Estimates only: a machine-learned model predicted what each named method would give, and no value below is a calculation or measurement. Some random noise has been added.

Within ML-predicted DFT (r2SCAN), the interfacial work of separation for K(110) bonded to TiSi(001) (FeB structure) with a sheet density of 2.8e14 O atoms per cm² in between (remark: not checked against measurements) comes to 0.8 J m-2.
Turning to RuAl(110) deposited over 0.57 ML of O on W2C(101) (ζ-Fe2N structure) (remark: not checked against measurements), the ML-predicted DFT (r2SCAN) relaxed separation energy per unit area amounts to 1.62 J m-2.
System: a single Zn interstitial at the interface between CaGe (CrB type) and Si(110) (remark: an idealized interface); functional: ML-predicted DFT (r2SCAN); dopant segregation energy: about -2.2 eV.
The ML-predicted r2SCAN+rVV10 result for the relaxed work of separation of the Nb(110)/LaOCl(001) (matlockite structure) interface with C impurities at 1.3e15 cm⁻² (remark: this method failed a lab check: a work of adhesion's change between two substrates) is 0.62 J m-2.
Applied to the interface between Ag(001) and Si-terminated V3Si(111) (A15 structure) containing an amount of Cr equivalent to 3/4 ML (remark: not checked against measurements), ML-predicted DFT (r2SCAN) gives the relaxed separation work as about 2.17 J m-2.
As for a defect pair of substitutional S on the Ge site and Ni at an interstitial site in zinc-blende SiGe (ordered arrangement of the alloy atoms), the pairing energy for neutral defects (isolated defects minus complex) with ML-predicted hybrid DFT (HSE06) comes out at 1.19 eV.
For Ag(111) deposited over 1.9 atoms/nm² of F on MoO2(010) (tugarinovite structure) (remark: this method has passed no lab check, and failed one on pairs that react), the relaxed film-substrate work of separation at the ML-predicted r2SCAN+rVV10 level of theory is 1.0 J m-2.
ML-predicted r2SCAN+rVV10 relaxed separation work for Au(111) in contact with W2C(111) (ζ-Fe2N structure) across an interface containing Al at 0.15 monolayer coverage (remark: this method has passed no lab check, and failed one on pairs that react): 3.0 J m-2.
If ML-predicted DFT (r2SCAN) is used for the Ta_i defect at the interface between PtSi and Ge(111) (remark: an idealized interface), the resulting segregation energy (dopant energy at the best interface site minus that inside the semiconductor) is -2.38 eV.
The ML-predicted DFT (r2SCAN) prediction for the segregation energy (dopant energy at the best interface site minus that inside the semiconductor) of the Li interstitial in the interfacial region of NiSi2 (fluorite type)/Ge(100) (remark: an idealized interface) is about -0.7 eV.
